# Neural-network predictions

We ran ML-r2SCAN on the (20-1) surface of Y6PtPbC2 (C2) and found that its WF is 3.5 eV. When the (100) facet of Sc2OsZn (Fm-3m, No. 225) is calculated with ML-r²SCAN+rVV10, the WF is 3.6 eV. We ran ML-r2SCAN on the (011) surface of Zr6Ga2B (P21/c) and found that its WF is 3.8 eV. We ran ML-r2SCAN on the (010) facet of NaTa3Cu5 (Cmcm, No. 63) and found that its WF is 2.4 eV.